{"compound": "InAs/Al0.0625Ga0.9375Sb on GaAs0.125Sb0.875(001)", "method": "ML-HSE06 + spin-orbit coupling", "remark": "this method failed a lab check", "hole barrier from the first layer into the second [eV]": -0.59}
{"compound": "Bi₂SiO₅", "space_group": "C2/c", "method": "ML-r2SCAN", "mean electron effective mass [m_e]": 0.90}